About these data: all values are estimated by a machine-learned model of the named method and are neither calculated nor measured. Some random noise has been added.

Here the interface segregation energy (referenced to the dopant inside the semiconductor, negative if the best interface site attracts it) for substitutional Sb placed at the La₃Se₄-on-Ge(001) interface (remark: an idealized interface) is given by estimated r2SCAN as about -1.0 eV.
Within the estimated r2SCAN approximation, the segregation energy per atom (most stable interface position minus a position inside the semiconductor) for the C-on-Si substitution at the WGe₂ (MoSi2 type)/Si(001) interface (remark: an idealized interface) takes the value -0.4 eV.
The estimated r2SCAN functional places the interface segregation energy for an interface between Ni₃Ge and Ge(001) containing Be substituting for Ge (remark: an idealized interface) at -1.13 eV.
The entry for an extra C atom between lattice sites in the interfacial region of Tl/Ge(111) (remark: an idealized interface) records the estimated r2SCAN dopant segregation energy as -1.2 eV.
In this work, the segregation energy (final minus initial energy as the dopant leaves the semiconductor interior for the best interface site) for interstitial Li sitting between the TiC (rock salt) film and the Ge(111) surface (remark: an idealized interface) at the estimated r2SCAN level is about -0.2 eV.
According to estimated r2SCAN, the interfacial dopant segregation energy for an extra Li atom between lattice sites at the interface that Si(110) forms with VPt₂ (remark: an idealized interface) equals -0.87 eV.
[estimated r2SCAN] The segregation energy (minimum dopant energy over interface sites minus its energy within the semiconductor) for Mn at an interstitial site at the plane of contact between Al and Si(111) (remark: an idealized interface) is -2.1 eV.
Applied to Zr at an interstitial site at the interface of Si(001) with an overlayer of CoAl (remark: an idealized interface), estimated r2SCAN gives the interfacial dopant segregation energy as -2.42 eV.
Estimated dopant segregation energy (positive if the dopant prefers the semiconductor interior to every interface site) for the MoNi₄/Si(111) interface with substitutional Se on the Si site (remark: an idealized interface) (estimated r2SCAN): -1.98 eV.
For a substitutional Mg atom at the interface of Si(111) with an overlayer of Mo₃Si (remark: an idealized interface), we find the estimated r2SCAN segregation energy (minimum dopant energy over interface sites minus its energy within the semiconductor) to be -3.2 eV.
